Rough figures, taken from calculations and perturbed at random.

[approximate r2SCAN+rVV10] The work of separation per unit area for Im-3m Mo (110) grown on I4_1md TaAs (101) is 4.62 J m-2.
The entry for C2/m TaAs2 (100) grown on P-3m1 SnSe2 (0001) (remark: this method failed a lab check: work of separation) records the approximate r2SCAN+rVV10 work of separation per unit area as 0.95 J m-2.
With approximate r2SCAN+rVV10, the work of separation per unit area for Im-3m Ta (110) grown on Cmcm LaRh (010) is about 3.00 J m-2.
We consider Fm-3m Rh (100) grown on I-42d CdSnP2 (100) (remark: this method failed a lab check: work of separation), for which the approximate r2SCAN+rVV10 work of separation per unit area is 3.19 J m-2.
For the work of separation per unit area of P4/nmm AgLaOS (001) grown on P-3m1 Ba5Ta4O15 (0001), approximate r2SCAN+rVV10 yields 1.3 J m-2.
With approximate r2SCAN+rVV10, the work of separation per unit area for P3121 B2O3(01-11) on F-43m ZrCoBi(110) is about 0.3 J m-2.
Our approximate r2SCAN+rVV10 estimate of the work of separation per unit area for P4_2/mnm TaO2 (110) grown on P3_121 Te (10-10) (remark: this method failed a lab check: work of separation) is about 1.18 J m-2.
The work of separation per unit area for P6_3/mmc VP (10-10) grown on Fm-3m HfB12 (110), according to approximate r2SCAN+rVV10, is about 3.70 J m-2.
Going by approximate r2SCAN+rVV10, the work of separation per unit area for P-3m1 ZrSe2 (0001) grown on P4_2/mnm MgF2 (110) should be about 0.13 J m-2.
Checked the approximate r2SCAN+rVV10 work of separation per unit area for P-3m1 Sb2Te (0001) grown on Cmcm Pd3S (001) and got 1.3 J m-2.
